ML-r2SCAN+rVV10 with HSE06 band edges predicts that Ir(001) in contact with YPO4(100) has a barrier height ΦBn of 4.3 eV.

ML-r2SCAN+rVV10 with HSE06 band edges gives Os(0001) in contact with MgWO4(−111) a barrier height ΦBn of 1.1 eV.